Estimates, from a fitted model

ML-estimated highest zone-centre phonon frequency [cm⁻¹]
rubidium sodium yttrium chloride Rb₂NaYCl₆, 290
Hf₀.₀₀₉₇Zr₁.₀₁₀₄As₀.₀₀₇₃Si₀.₈₇₃₈C₀.₀₉₇₁O₄, 1100
Ba3AsO5F, 830
strontium silver germanide SrAg₂Ge (Fm3̄m), 170
Ca₂InO₆Sb, 730
Li4Sc2Co3Si7O22, 1100
I₂O₇, 910
SbNH₂, 2400